Nb₂Co₂InSb (niobium cobalt indium antimonide) (#115), T/K = 300 by ML-r2SCAN+rVV10 => isotopically pure lattice thermal conductivity 19.2 W/(m K)
a-Al₂O₃ with an Au₃In metal gate by ML-r2SCAN (remark: a learned potential made the glass) => unrelaxed work of separation 0.64 J/m²
intermetallic CaAu₄Sn (#216), (110) slab by ML-r2SCAN => work function 4.24 eV
Nb₂AuC (niobium gold carbide) (#194) by ML-r2SCAN => phonon-limited resistivity at 300 K 24.9 μΩ cm
Ba₃In₂O₅Cl₂ (#139), Cl_In + In_Cl antisite pair, charge: 0 by ML-r2SCAN => energy to exchange two nearby atoms 5.30 eV
intermetallic Zn₁₇CdAl₁₁ (#8), (110) slab by an ML model of the study of adsorption in HSE06 (starting from r2SCAN's structures) => adsorption energy of H by HSE06 0.06 eV
Pd4BiAs (C2/c), Bi and Pd on each other's sites, charge: 0 by ML-r2SCAN => energy to exchange two nearby atoms 1.68 eV
intermetallic Ca₁₄LaMg₁₆Zn (#123) by ML-r2SCAN => plasma frequency 3.70 eV
TiRhSb (F-43m) by ML-r2SCAN+rVV10 => mean lattice thermal conductivity with one isotope of each element at 300 K by the Boltzmann equation in r2SCAN 22.2 W/(m K)
Sc₄NbC₄ (scandium niobium carbide) (#87), (001) slab by ML-RPBE => adsorption energy of H by RPBE -0.97 eV
dysprosium ferrite orthoferrite, (100) slab, from the bulk band edges by ML-HSE06 (remark: 4f levels left out) => ionization energy 6.92 eV
LuCu2Si2 (I4/mmm), (103) surface by ML-r2SCAN => surface energy 1.45 J/m2
tin(IV) selenide (SnSe₂) (#14), Va_{Sn} by ML-r2SCAN+rVV10 with HSE06 band edges (remark: further charges may be stable) => transition level above valence band (+1/0) 0.53 eV
SiBiSe (#12) by ML-r2SCAN+D4 => predicted band gap 0.09 eV
Ca₂Al₂Ge₂Te (#194) by ML-r2SCAN+rVV10 (remark: without LO-TO splitting) => top optical phonon 366 cm-1
AgHg2FeTe4 (I-42m), Ag vacancy by ML-DD-RSH-CAM (remark: further charges may be stable) => transition level above valence band (0/-1) 0.01 eV